| crystal | symmetry | method | remark | result |
|---|---|---|---|---|
| triclinic Ba2RuNbO6 | P-1 | ML-r²SCAN | - | ε2^inter(1 eV) 0.087 |
| monoclinic Sr2ZnSbP | P2_1/m | ML-r2SCAN+rVV10 | - | compressional wave velocity 3.92 km/s |
| triclinic Ag8GePbS2O8 | P-1 | ML-r²SCAN | - | vibrational free energy at 1000 K -359 meV atom⁻¹ |
| scheelite-type ZrGeO4(001)/trigonal SrMg2As2(0001) heterostructure | - | ML-r2SCAN+rVV10 with HSE06 band edges | - | conduction band offset of ZrGeO4 with respect to SrMg2As2 -0.15 eV |
| triclinic Co3ReNi5Ir15 | P1 | ML-r²SCAN | - | mean-field transition temperature TMF 315 K |
| La6CoIn | C2/m | ML-r²SCAN | probably metallic, and in good metals electrons carry most of the heat | minimum lattice thermal conductivity κ_min 0.323 W m-1 K-1 |
| LaYBr2Cl4 | R32 | ML-HSE | - | predicted smallest direct band-gap energy Eg,dir 5.59 eV |
| tetragonal ZrGaCuSi2 | I-4m2 | ML-r²SCAN | - | B/G ratio 2.37 |